Neural-network predictions for possibly hypothetical materials (not first-principles results):

compound; method; remark; effective metal work function [eV]
Pb3Pt/Al2O3 stack, interfacial oxygen 7 nm⁻²; ML-r2SCAN meta-GGA; "a learned potential made the glass; this method failed a lab check"; 5.04
W3Hf/HfSiO4 stack, interfacial oxygen 4.5 nm⁻²; ML-r2SCAN meta-GGA; "a learned potential made the glass; this method failed a lab check"; 4.29
crystalline ZrHf/Al2O3 stack; ML-r2SCAN meta-GGA; "a learned potential made the glass; this method failed a lab check"; 3.63
AlAu/Al2O3 stack; ML-r2SCAN meta-GGA; "a learned potential made the glass; this method failed a lab check"; 4.04
Tc3Zr/SiO2 stack; ML-r2SCAN meta-GGA; "a learned potential made the glass; this method failed a lab check"; 3.92
largely disordered Sr3Mo on amorphous Al2O3 with 2 O/nm² between them; ML-r2SCAN meta-GGA; "a learned potential made the glass; this method failed a lab check"; 3.08
Bi3Ir on amorphous Al2O3 with 4.5 O/nm² between them; ML-r2SCAN meta-GGA; "a learned potential made the glass; this method failed a lab check"; 4.85
crystalline V3Ta/ZrO2 stack; ML-r2SCAN meta-GGA; "a learned potential made the glass; this method failed a lab check"; 3.65
Pb/SiO2 stack; ML-r2SCAN meta-GGA; "a learned potential made the glass; this method failed a lab check"; 3.89
BeTa on amorphous SiO2; ML-r2SCAN meta-GGA; "a learned potential made the glass; this method failed a lab check"; 4.00
Ba3Sc/SiO2 stack; ML-r2SCAN meta-GGA; "a learned potential made the glass; this method failed a lab check"; 2.83
Sr3Mo/ZrO2 stack; ML-r2SCAN meta-GGA; "a learned potential made the glass; this method failed a lab check"; 3.55
NbGa/Al2O3 stack; ML-r2SCAN meta-GGA; "a learned potential made the glass; this method failed a lab check"; 4.16
largely disordered OsPb/HfO2 stack; ML-r2SCAN meta-GGA; "a learned potential made the glass; this method failed a lab check"; 4.18
NbRu/HfSiO4 stack; ML-r2SCAN meta-GGA; "a learned potential made the glass; this method failed a lab check"; 4.25
crystalline Hf3Nb/HfSiO4 stack; ML-r2SCAN meta-GGA; "a learned potential made the glass; this method failed a lab check"; 3.92
AlCr on amorphous ZrO2; ML-r2SCAN meta-GGA; "a learned potential made the glass; this method failed a lab check"; 3.65
Ag3Ni/ZrO2 stack; ML-r2SCAN meta-GGA; "a learned potential made the glass; this method failed a lab check"; 4.09
Al3Zr on amorphous HfO2 with 7 O/nm² between them; ML-r2SCAN meta-GGA; "a learned potential made the glass; this method failed a lab check"; 3.49
crystalline Sb3V on amorphous HfO2; ML-r2SCAN meta-GGA; "a learned potential made the glass; this method failed a lab check"; 4.48
crystalline Ti3TaN4/HfSiO4 stack; ML-r2SCAN meta-GGA; "a learned potential made the glass; this method failed a lab check"; 3.91
CaTi/Al2O3 stack, interfacial oxygen 4.5 nm⁻²; ML-r2SCAN meta-GGA; "a learned potential made the glass; this method failed a lab check"; 3.19
V3Hf/Al2O3 stack; ML-r2SCAN meta-GGA; "a learned potential made the glass; this method failed a lab check"; 3.65
largely disordered Tc3Sr on amorphous HfO2 with 4.5 O/nm² between them; ML-r2SCAN meta-GGA; "a learned potential made the glass; this method failed a lab check"; 3.59
Be3Ga on amorphous HfO2; ML-r2SCAN meta-GGA; "a learned potential made the glass; this method failed a lab check"; 3.48
CoY on amorphous ZrO2 with 7 O/nm² between them; ML-r2SCAN meta-GGA; "a learned potential made the glass; this method failed a lab check"; 3.54
crystalline TiN/Al2O3 stack; ML-r2SCAN meta-GGA; "a learned potential made the glass; this method failed a lab check"; 3.42
Zr3In on amorphous ZrO2 with 4.5 O/nm² between them; ML-r2SCAN meta-GGA; "a learned potential made the glass; this method failed a lab check"; 3.60
crystalline MoTiN2/ZrO2 stack, interfacial oxygen 4.5 nm⁻²; ML-r2SCAN meta-GGA; "a learned potential made the glass; this method failed a lab check"; 5.01
VAl/ZrO2 stack; ML-r2SCAN meta-GGA; "a learned potential made the glass; this method failed a lab check"; 3.78
Cd3Ag/HfO2 stack; ML-r2SCAN meta-GGA; "a learned potential made the glass; this method failed a lab check"; 3.87
Ti3Au/HfSiO4 stack, interfacial oxygen 7 nm⁻²; ML-r2SCAN meta-GGA; "a learned potential made the glass; this method failed a lab check"; 4.08